{"formula": "BaHgInP2", "sg": "No. 12", "xc": "ML-r²SCAN shifted to the HSE06 gap", "estimated energy difference ΔE (absorption onset minus band gap) [eV]": 0.26}
{"formula": "Zr2TaAl", "sg": "No. 123", "xc": "ML-r²SCAN", "ΔHf (incl. SOC) [eV atom⁻¹]": -0.2}
{"formula": "Ni4TiGeO8", "sg": "No. 216", "xc": "ML-r²SCAN+U shifted to the HSE06 gap", "photon energy at which the direct absorption coefficient reaches 10 μm⁻¹ [eV]": 5.0}
{"formula": "La4Ir2Cu", "sg": "No. 166", "xc": "ML-r²SCAN", "unscreened intraband plasma energy [eV]": 3.5}
{"formula": "Ca2SeS3", "sg": "No. 156", "xc": "ML-r²SCAN+rVV10", "vibrational free energy F_vib at T = 200 K [meV atom⁻¹]": 15}
{"formula": "Mn2CeSbO6", "sg": "No. 12", "case": "at 300 K", "xc": "ML-r²SCAN+U", "κ_lat (c axis) [W/(m·K)]": 3.5}
{"formula": "Hf9Ti6Sn2Ge15Ru8", "sg": "Pbam", "xc": "ML-r²SCAN", "spectral reflectance R(λ) at 650 nm [%]": 52}
{"formula": "NaTiH2Br8", "sg": "No. 2", "xc": "ML-HSE06", "estimated direct band gap [eV]": 2.2}
{"formula": "Ce8Sb3PSe3", "sg": "No. 166", "xc": "ML-r²SCAN+rVV10", "reflectance at the local minimum of the reflection spectrum [%]": 29}
{"formula": "Y12SnGe5", "sg": "Immm", "xc": "ML-r²SCAN", "cohesive energy per atom with spin-orbit coupling (SOC) [eV atom⁻¹]": 4.7}
{"formula": "Ba7Zr(BO3)6", "sg": "No. 148", "xc": "ML-r²SCAN", "phonon zero-point energy EZP [meV atom⁻¹]": 82}
{"formula": "In2Cu4Si2NiGeSe12", "sg": "No. 186", "xc": "ML-r²SCAN", "vibrational free energy F_vib at T = 600 K [meV atom⁻¹]": -173}
{"formula": "Cs4BaSrCeNpO16", "sg": "No. 2", "xc": "ML-r²SCAN with spin–orbit coupling", "SOC-induced spin-splitting parameter α (conduction band) [eV Å]": 0.000}
{"formula": "CaPd3S4", "sg": "No. 223", "case": "neutral Va_{Ca} defect, Ca-rich", "xc": "ML-r²SCAN", "unrelaxed defect formation energy [eV]": 6}
{"formula": "Y3CuO5", "sg": "P-1", "xc": "ML-r²SCAN", "vm [km/s]": 3.3}
{"formula": "strontium scandate", "sg": "No. 227", "xc": "ML-r²SCAN", "estimated V(dE_g/dV) [eV]": -1.7}